Estimated by a model fitted to DFT

crystal & theory & work of separation [J/m²] \\
\hline
P6$_3$/mmc Ta$_2$GaC (0001) grown on Fm$\bar{3}$m TiC (100) & ML-predicted r²SCAN+rVV10 & 4.29 \\